Machine-learning estimates, not calculations

Q: What does estimated HSE06 give for Cd on Hf's site next to N on O's site in monoclinic HfO2 (space group P21/c)?
A: The E<sub>bind</sub> (positive if bound) for neutral defects is 3.07 eV.

Q: What does ML-HSE06 give for Br on Si's site next to interstitial Co in 4H-SiC (space group P63mc)?
A: The E<sub>bind</sub> (positive if bound) for Fermi level at the valence band maximum is -2.01 eV.